Rough figures, taken from calculations and perturbed at random

Task: estimate the approximate HSE06 result for F occupying one O site adjacent to a vacancy on the O sublattice in polar orthorhombic HfO2.
Answer: E(-1/-3) − E_VBM 4.7 eV

Task: estimate the approximate HSE06 result for the F-on-O substitution paired with Hf on the Al sublattice at nearest-neighbour distance in α-Al2O3.
Answer: position of the 0/-1 level above the VBM 7.39 eV

Task: estimate the approximate HSE06 result for a Fe_Ga substitution next to a Be interstitial in hexagonal GaN.
Answer: +2/+1 ionization level above the VBM 1.15 eV

Task: estimate the approximate HSE06 result for the first-neighbour pair formed by the B_Si substitutional defect and Ge on the Si sublattice in β-Si3N4 (P63/m) (remark: some electrons of B_Si–Ge_Si(-3) may be the host's own).
Answer: position of the -1/-3 level above the VBM 4.72 eV

Task: estimate the approximate HSE06 result for F on O's site next to a vacancy of La in hexagonal La2O3 (P-3m1) (remark: the host may rearrange around F_O–v_La(0); F_O–v_La can rearrange into a lower defect).
Answer: ε(0/-2) − E_V 1.47 eV

Q: What does approximate HSE06 give for a silicon vacancy paired with a fluorine atom at an interstitial site in zinc-blende SiGe (F-43m) (an ordered alloy) (remark: v_Si–F_i(+1) can rearrange into a lower defect; v_Si–F_i(0) can rearrange into a lower defect)?
A: The ε(+1/0) above the valence band maximum is 0.37 eV.

Q: What does approximate HSE06 give for interstitial H in zinc-blende GaP (F-43m)?
A: The transition level above valence band (+1/-1) is 1.15 eV.

Q: What does approximate HSE06 give for Be on the Al sublattice paired with a single Sc atom replacing Al at nearest-neighbour distance in wurtzite AlN?
A: The +1/0 ionization level above the VBM is -0.48 eV.

Q: What does approximate HSE06 give for an empty Zn lattice site in the first coordination shell of the Ag-on-Zn substitution in wurtzite ZnO?
A: The energy of the -1/-2 transition above the valence band top is 0.51 eV.